## Ag4GeWS7 (space group Aea2), (111) surface
ML-r²SCAN results
IP: 5.7 eV